cubic NaSr3GeSe3 (space group I-43m)
functional: ML-r²SCAN
highest zone-centre LO frequency: 220 cm^-1